Source of all values: a machine-learned model estimating the named method's output, not calculations or measurements. Some random noise has been added.

Going by ML-estimated DFT-HSE06, the binding energy (positive if they attract) (between neutral defects) for a complex of a Sb substitutional on Zn and C at an interstitial site in ZnSe should be about 2.2 eV.
This section concerns the Se monovacancy with one chlorine atom adsorbed on the sheet as its nearest neighbour in MoSe2 monolayer, whose binding energy (energy released when two neutral defects form a neutral pair) in ML-estimated DFT-HSE06 is 3.49 eV.
Here the binding energy Eb for neutral defects (> 0 is attractive) for substitutional Ca on the Si site adjacent to substitutional Bi on the C site in 4H-carborundum is given by ML-estimated DFT-HSE06 as about 2.8 eV.
The ML-estimated DFT-HSE06 functional places the binding energy for neutral pair from neutral constituents (positive means attraction) for the N-Sb pair (N_As–Sb_As) in zinc-blende gallium arsenide at 0.7 eV.
Within ML-estimated DFT-HSE06, the binding energy (neutral pair from neutral constituents, > 0 is attractive) for a complex of a vanadium atom occupying a gallium lattice site and a vacancy on the indium sublattice in CuAu-I ordered GaInAs₂ (P-4m2, #115, an ordered alloy) comes to about 0.68 eV.
Within ML-estimated DFT-HSE06, the binding energy (positive if they attract) (between neutral defects) for a C_N-Pd_Ga pair in wurtzite gallium mononitride comes to about 1.8 eV.
Checked the ML-estimated DFT-HSE06 pairing energy (> 0 is attractive) for neutral defects for Pd_i–Zn_Sc in C-type Sc2O3 and got 4.8 eV.
Here the E_bind for neutral pair from neutral constituents (positive = bound) for Sc_Zn-Nb_i in B4 ZnO is given by ML-estimated DFT-HSE06 as 0.23 eV.
At the ML-estimated DFT-HSE06 level, the binding energy (positive if they attract) (between neutral defects) for a selenium–vacancy defect pair (SeTe–VTe) in ZnTe is 0.0 eV.
ML-estimated DFT-HSE06 binding energy Eb (neutral defects, isolated defects minus complex) for an interstitial hydrogen atom neighboring tantalum incorporated on the zinc sublattice in ZnO: 1.6 eV.
Going by ML-estimated DFT-HSE06, the binding energy (energy released when two neutral defects form a neutral pair) for the 1NN complex of the titanium-on-W substitution with the sodium adatom in WS2 monolayer should be 2.39 eV.
Method: ML-estimated DFT-HSE06; property: pairing energy for neutral defects (energy cost of separating the pair); structure: the H interstitial complexed with the Ni interstitial in ceria (CeO2); value: 0.8 eV.
For W on Sn's site next to interstitial C in rutile SnO2 (P42/mnm), ML-estimated DFT-HSE06 gives the pairing energy for neutral defects (positive = bound) as 0.1 eV.
Entry for a vacancy of Al next to Zr on Al's site in rhombohedral LaAlO3 (R-3c): ML-estimated DFT-HSE06 binding energy of the complex (positive = bound) for neutral defects = 3.7 eV.
Our ML-estimated DFT-HSE06 estimate of the Eb (neutral pair from neutral constituents, isolated defects minus complex) for substitutional Ba on the Al site paired with an interstitial Na atom (Ba_Al–Na_i) in zinc-blende AlAs is 2.8 eV.
For a system consisting of the complex formed by sodium in an interstitial position and platinum in an interstitial position in 3C-CSi (#216), the ML-estimated DFT-HSE06 pair binding energy (neutral defects, positive = bound) is 3.1 eV.
The table lists the ML-estimated DFT-HSE06 E_bind for neutral defects (positive if bound) for a pair made of an interstitial Ti atom and substitutional Zn on the Al site in wurtzite AlN as about 5.4 eV.
Result for the Pt_i–Se_P pair in zinc-blende gallium monophosphide, ML-estimated DFT-HSE06 level, association energy (neutral defects, positive means attraction): 0.4 eV.
